Estimated by a model fitted to DFT

With ML-r2SCAN+rVV10, we obtain for R-3m RbHoSe2(10-14) on P-3m1 MgBr2(0001) a work of separation of 0.2 J/m².